Predictions of a model fitted to DFT (not calculations).

Crystal; Space group; Case; Theory; Remark; Result
Zn2BeO3; Imm2; -; ML-DFT (r2SCAN); -; estimated ∂E_g/∂(ln V) -2.58 eV
a-BTeSe (atomic ratio B:Te:Se = 57:15:28); -; -; ML-r2SCAN+rVV10; a learned potential made the glass; mean coordination number (MCN) 4.3
SrCaRh; #51; -; ML-DFT (r2SCAN); -; R at λ = 450 nm 47.3 %
hexagonal UPt₃; -; -; ML-DFT (r2SCAN); -; R at λ = 550 nm 49.6 %
R-3m B13C2(0001) on Pnma Tl2BeF4(001); -; -; ML-r2SCAN+rVV10; -; minimum interfacial distance 1.46 Å
Zr12Al3CdNi2; P-62m; -; ML-r2SCAN+rVV10; -; D(E_F) 1.02 per eV per atom
SnI₂O₆Br₂; #4; -; ML-r2SCAN+rVV10 shifted to the HSE06 gap; -; Δn at 589 nm 0.179
La₈P₃SeS₄; #166; -; ML-DFT (r2SCAN); -; R at λ = 550 nm 15.0 %
NH2WF5; P21; -; ML-r2SCAN+rVV10; -; valence-band density-of-states effective mass 15.6 mₑ
LiAlH₃BP₂O₁₀; #15; -; ML-DFT (r2SCAN); -; CB1–CB2 separation 1.34 eV
ZnNi₄Pb₁₂; #204; -; ML-DFT (r2SCAN); -; magnetic polarization J 0.019 T
Y₃Ni₃Ga₈; #71; -; ML-DFT (r2SCAN); -; reflectance at the dip minimum 49.1 %
Li₄Sb₃Se₈; #166; -; ML-r2SCAN+rVV10; -; interband ε_2 averaged over 800–2500 nm 3.4
Sn (100)/LaPO₄ (001); -; -; ML-r2SCAN+rVV10; this method failed a lab check; W_adh (upper limit 2 × metal surface energy) 0.456 J/m2
ScWN₃; #40; T = 300 K; ML-DFT (r2SCAN); -; median MFP of heat-carrying phonons 51 nm
La₂Mg₃Zn; #166; -; ML-DFT (r2SCAN); -; VLT (10 nm film) 25.5 %